# Neural-network predictions

potassium peroxide (Immm)
functional: ML-r2SCAN and r2SCAN+rVV10
εs: 5.25

ZnAlAsSe (R3m)
functional: ML-r2SCAN
εs: 10.1

Ba2O3 (P63/mmc)
functional: ML-r2SCANh
εs: 20.9

As7Cl10Hg14Tc (Pmmm)
functional: ML-r2SCAN and r2SCAN+rVV10
εs: 14.1